CrBH₆C₄P₂F₅ -> ML-estimated volume per atom: 10.97 Å³
Key facts about SrMg₂As₂
• ML-estimated ionization energy: 4.34 eV
ML-estimated formation enthalpy (BiS₀.₂₆Te₀.₇₄I): -0.32 eV/at.
pretty sure the ML-estimated energy of formation of Sm(InO₂)₃ is -2.4 eV atom⁻¹
SrAl₀.₈₅Ga₀.₁₅Ge is characterized by an ML-estimated Debye temperature Θ_D of 272 K.
It is well established that the ML-estimated elastic constant C13 of KNiBr₃ is 39 GPa.